Mg$_2$In$_2$Zn (space group C2/c) by ML-DFT (r2SCAN) => small-sphere absorption in water over the 700–1350 nm range 1.69 μm²/μm³